- InZnAsTe (I2₁2₁2₁, no. 24), temperature: 300: ML-r2SCAN isotope-pure κph at T = 300 K, averaged over directions (BTE, r2SCAN) 9.6 W/mK
- TiPa₂CaO₈ (P2₁/m, no. 11), temperature: 300: ML-r2SCAN isotope-pure κph at T = 300 K, averaged over directions (BTE, r2SCAN) 4.1 W/mK
- ScCeK₂S₄ (P2/m, no. 10): ML-r2SCAN+rVV10 isotope-pure κph at T = 300 K, averaged over directions (BTE, r2SCAN) 3.6 W/mK
- V₂MgCuO₆ (Pm, no. 6), at 300 K: ML-r2SCAN+U lattice contribution to thermal conductivity in the isotopically pure limit 3.6 W/mK
- BaB₂Se₄ (I4/m, no. 87), temperature: 300: ML-r2SCAN isotope-pure κph at T = 300 K, averaged over directions (BTE, r2SCAN) 2.09 W/mK
- Bi₄ZnMnSe₂S₆ (C2/c, no. 15), at 300 K: ML-r2SCAN+rVV10 lattice contribution to thermal conductivity in the isotopically pure limit 1.03 W/mK
- MgTiBi2S4O2 (R-3m), at 300 K: ML-r2SCAN+rVV10 lattice contribution to thermal conductivity in the isotopically pure limit 2.36 W/mK
- PtAgSbS₃ (P2₁2₁2₁, no. 19), at 300 K: ML-r2SCAN lattice contribution to thermal conductivity in the isotopically pure limit 1.02 W/mK
- K2LiAlAs2 (Ibam), temperature: 300: ML-r2SCAN isotope-pure κph at T = 300 K, averaged over directions (BTE, r2SCAN) 3.2 W/mK
- AlBi₂AsSe₃ (P1, no. 1), temperature: 300: ML-r2SCAN+rVV10 isotope-pure κph at T = 300 K, averaged over directions (BTE, r2SCAN) 1.36 W/mK
- PuY₃Rb₃O₈ (R-3m, no. 166), at 300 K: ML-r2SCAN lattice contribution to thermal conductivity in the isotopically pure limit 4.2 W/mK
- CuCs₂PS₄ (Fddd, no. 70), at 300 K: ML-r2SCAN+rVV10 lattice contribution to thermal conductivity in the isotopically pure limit 0.67 W/mK
- Mg₂SrBaF₈ (I-4, no. 82), at 300 K: ML-r2SCAN lattice contribution to thermal conductivity in the isotopically pure limit 1.30 W/mK
- Mn₃C₆N₈S₃ (P-6, no. 174), at 300 K: ML-r2SCAN lattice contribution to thermal conductivity in the isotopically pure limit 2.53 W/mK
- Ba₃RaTiGe₃WO₁₅ (R3m, no. 160), at 300 K: ML-r2SCAN lattice contribution to thermal conductivity in the isotopically pure limit 2.07 W/mK
- NaMgAlH6 (P321): ML-r2SCAN+rVV10 isotope-pure κph at T = 300 K, averaged over directions (BTE, r2SCAN) 8.0 W/mK